Surrogate-model predictions for possibly hypothetical materials (not simulated directly):

Ag3YS3 in P21/m; ML-HSE06; bandgap calculated with spin–orbit coupling (SOC): 1.72 eV